Surrogate-model predictions

| crystal | functional | remark | work of separation [J/m²] |
|---|---|---|---|
| ZrTe(10-11) grown on BaI2(001) | ML-predicted r2SCAN+rVV10 | this method failed a lab check: work of separation | 0.8 |
| Pm-3m YbIn(100) on Fd-3m LaNi2(111) | ML-predicted r2SCAN+rVV10 | - | 2.4 |
| P63/mmc NiSb(0001) on P-3m1 La2O3(0001) | ML-predicted r2SCAN+rVV10 | this method failed a lab check: work of separation | 2.2 |
| La(111) on WO2(100) | ML-predicted r2SCAN+rVV10 | this method has passed no lab check, and failed one on pairs that react | 2.2 |
| ZrMo2(111) grown on GaF3(01-12) | ML-predicted r2SCAN+rVV10 | this method failed a lab check: work of separation | 2.6 |
| ThIr5(11-21) grown on LaNi2(111) | ML-predicted r2SCAN+rVV10 | - | 3.7 |
| I4/mcm W2B(101) on Fm-3m SrO(100) | ML-predicted r2SCAN+rVV10 | this method failed a lab check: work of separation | 1.6 |
| P42/mnm MoO2(100) on Pmmn CuTe(001) | ML-predicted r2SCAN+rVV10 | - | 0.3 |
| AlB2-type YSi2(10-10) grown on Mo2N(100) | ML-predicted r2SCAN+rVV10 | - | 3.4 |
| Fm-3m NbC(100) on Pmmn Ag3Sn(100) | ML-predicted r2SCAN+rVV10 | - | 1.3 |
| Pnma BaCu2Se2(001) on Fm-3m MnS(100) | ML-predicted r2SCAN+rVV10 | - | 0.8 |
| Cu6Sn5(110) grown on MnPd(001) | ML-predicted r2SCAN+rVV10 | - | 2.8 |
| Pm-3m FeCo(110) on Cmcm V2B3(111) | ML-predicted r2SCAN+rVV10 | - | 4.2 |
| WB(112) grown on Pd16S7(110) | ML-predicted r2SCAN+rVV10 | - | 3.1 |
| Zr5Te4(100) grown on CdBr2(0001) [4H polytype] | ML-predicted r2SCAN+rVV10 | this method failed a lab check: work of separation | 0.2 |
| Ca(110) grown on cubic La(111) | ML-predicted r2SCAN+rVV10 | - | 1.2 |